Estimates, from a fitted model

For each compound: ML-estimated band gap [eV]; ML-estimated Debye temperature [K]; ML-estimated average atomic volume [Å³]; ML-estimated Knoop hardness [HV]
SbH8N4Cl0.95F0.05 is 4.05 275 10.64 88
Pr(AlS2)3 is 2.89 341 21.0 376
Ag0.9Na0.1RhO2 is 1.66 291 12.41 570
TlI0.64F0.36 is 2.54 107 32.3 47.5
P0.976Sn0.024 is 1.07 321 21.3 346
Er2Sc3AgS8 is 1.89 290 21.9 366
GeSe3 [P2_1/m] is 1.63 175 26.6 89
AsSeI0.8Cl0.2 is 1.76 149 29.4 73
CsGa2CuTe4 is 1.11 168 32.7 175
BaMgSF is 2.93 307 21.0 298
KHo0.4Tm0.6S2 is 3.86 291 25.2 217
Ca2.92Eu0.08Al2O6 is 6.04 593 12.02 856
Cu2Sn0.3Ge0.7S3 [Cc] is 1.43 315 19.01 332
Hg0.8Mg0.2Te0.6Se0.35S0.05 is 0.42 145 30.8 68
ScAgS2 is 2.07 264 19.86 197
Ba4Sb3O8F is 3.21 245 20.0 330
La2TiCo0.85Zn0.15O6 is 1.75 455 12.22 845
Cu0.4Mg0.6Be2N2 is 3.00 931 8.28 1451
NaSbSn is 0.38 190 31.4 140
Na4Mg(SnS3)2 is 2.41 265 22.7 207
Ga0.22In1.78Se3 is 1.87 187 27.9 207
AgGaGe1.3Si0.7Se6 is 2.26 208 24.7 342
Mg6Sn7S20 is 2.17 304 21.4 227
P0.8V0.2H8N4I is 2.65 247 11.99 136
Cs3Sr6Ta3Mo4N18 is 2.11 299 17.76 678
K2Ce2Cd3S7 is 2.42 228 26.4 189
La3DyO6 is 5.06 356 17.17 648
Sc3MgGaO7 is 5.71 637 11.52 1099
RbInTe1.8S0.2 is 1.80 139 37.1 108
SiS1.8O0.2 is 4.02 289 23.6 301
Cs2RbFeCl6 is 2.22 158 30.7 105
Ga2SiGeS6 [Fdd2] is 2.69 264 22.5 308